Estimates, from a fitted model

The ML-estimated highest optical phonon frequency of P-421m MnIrVO6 is 83 meV.